triclinic C13H14N2O6S [P-1] was studied in ML-HSE06, where its estimated band gap equals 3.44 eV.

La and Bi on each other's sites in LaBi2 [Cmmm] (charge: 0) was studied in ML-r2SCAN, where its energy to exchange two nearby atoms equals 1.98 eV.

Within ML-r2SCAN, a pair of Sm_Th and Th_Sm antisite defects in rhombohedral NbTh16Sm7La4N28 [R3m] (charge: 0) is found to have an energy to exchange two nearby atoms of -0.50 eV.

Within ML-r2SCAN, the (10-13) face of hexagonal Sn2Ir3Gd [P6mm] is found to have a work function of 4.24 eV.

Within ML-HSE06 on a learned potential's paths, migration of the Cu interstitial in orthorhombic ScCuBaS3 [Cmcm] (ion charge: 1, path: the easiest) is found to have a migration barrier of 0.51 eV.

Within ML-r2SCAN, amorphous Se33Sc17Pb50 (remark: a learned potential made the glass) is found to have a static dielectric constant of 27.0.

Within ML-r2SCAN+rVV10 with HSE06 band edges, the tetragonal Ba2ZnN2 (001)/hexagonal ZnO (10-10) heterojunction is found to have a valence offset (film less substrate) of 2.04 eV.

Within ML-r2SCAN, tetragonal Zn3AgCa3 [I-4m2] is found to have an estimated band gap of 0.00 eV.

Within ML-HSE06 + spin-orbit coupling, AlAs0.4375P0.5625/Al0.4375Ga0.5625As0.625P0.375 on GaAs(110) (remark: this method failed a lab check) is found to have a hole barrier from the first layer into the second of -0.39 eV.

Within ML-r2SCAN with HSE06 band edges, a ZrOs/In2AsP (001) stack (remark: this method failed a lab check) is found to have an electron barrier of -0.15 eV.

Within ML-r2SCAN+rVV10, Fm-3m RbF(100) on P4/nmm PrSF(001) (remark: this method failed a lab check) is found to have a work of separation of 0.32 J/m².

Cs3SbS2O2 [Cmc21] was studied in ML-r2SCAN and r2SCAN+rVV10, where its static permittivity equals 7.1.

cubic ZrRu (110)/tetragonal SnO2 (110) was studied in ML-r2SCAN+rVV10 (remark: this method failed a lab check), where its work of separation equals 3.14 J/m².

Within ML-r2SCAN, monoclinic MnMoO [P2_1/c] is found to have a bulk modulus of 170 GPa.

Ir (001) on a X1 oxyorthosilicate-type La2SiO5 (−101) substrate was studied in ML-r2SCAN+rVV10 with HSE06 band edges, where its electron barrier equals 3.43 eV.

amorphous Hf83Y17 oxide was studied in ML-r2SCAN with HSE06's shift (remark: a learned potential made the glass; this method failed a lab check), where its estimated Tauc gap equals 5.49 eV.

ScP on c-BN(001) was studied in ML-r2SCAN with HSE06 band edges (remark: this method failed a lab check), where its electron barrier equals 3.47 eV.

Within ML-r2SCAN+rVV10, orthorhombic LaAsTe (001)/monoclinic Al2O3 (100) (remark: this method failed a lab check) is found to have a work of separation of 0.53 J/m².

Ir3Al on amorphous HfSiO4 with 4.5 O/nm² between them was studied in ML-r2SCAN (remark: a learned potential made the glass), where its unrelaxed work of separation equals 1.77 J/m².

Within ML-r2SCAN+rVV10, amorphous Ge27Si17Ag4Se52 (remark: a learned potential made the glass) is found to have a Young's modulus of 27.3 GPa.

Within ML-r2SCAN, triclinic ZrO7N2 [P-1] is found to have a mean lattice thermal conductivity with one isotope of each element at 300 K by the Boltzmann equation in r2SCAN of 0.98 W/(m K).

Within ML-r2SCAN, with HSE06's ε∞, triclinic V3Ta3Ti2O16 [P1] is found to have a static permittivity of 29.2.

tetragonal Al4NbTi5 [P4/mmm] was studied in ML-r2SCAN, where its bulk modulus equals 122 GPa.

Within ML-r2SCAN, the (113) face of orthorhombic Ga3ZnRh3 [Cmcm] is found to have a work function of 4.69 eV.